Surrogate-model predictions

ML-estimated DFT-HSE06 predicts that Re on Hf's site next to interstitial Li in monoclinic HfO2 [P21/c] (remark: shallow levels aren't counted) has a double donor level (2+/+) above E<sub>v</sub> of 3.46 eV.

ML-DFT-HSE06 gives the Ca–Sr complex (CaSc–SrSc) in cubic O<sub>3</sub>Sc<sub>2</sub> a binding energy for (Ca<sub>Sc</sub>-Sr<sub>Sc</sub>)<sup>×</sup> formed from Ca<sub>Sc</sub><sup>×</sup> + Sr<sub>Sc</sub><sup>×</sup> (> 0 is attractive) of 0.72 eV.